Surrogate-model predictions

Crystal  Theory  Remark  Work per unit area to separate the interface into two free surfaces [J m-2]
Pnma PtSi(011) on I4/mmm Rb2HgO2(110)  ML-estimated r2SCAN+rVV10  this method failed a lab check: work of separation  1.53
I4/mcm Mo2B(211) on Pmc21 AlInN2(100) [wurtzite (11-20)]  ML-estimated r2SCAN+rVV10  this method failed a lab check: work of separation  2.81
Fm-3m GeTe(110) on Fddd InOF(101)  ML-estimated r2SCAN+rVV10  -  0.64
V$_{2}$AlC (0001) covered by Os (10$\bar{1}$1)  ML-estimated r2SCAN+rVV10  -  6.5